1. IrNi8InNb in C2/m: ML-DFT-r2SCAN plasma frequency 2.70 eV